Machine-learning estimates, not calculations

Au (001) on top of BaO-terminated BaTiO3 (001) (cubic perovskite structure)
functional: ML-r²SCAN+rVV10
remark: this method failed a lab check: a work of adhesion's change between two substrates
work of separation: 0.76 J m⁻²

P-62m TaN(10-10) on Fm-3m Rb2Se(110)
functional: ML-r²SCAN+rVV10
remark: this method failed a lab check: work of separation
work of separation: 1.38 J m⁻²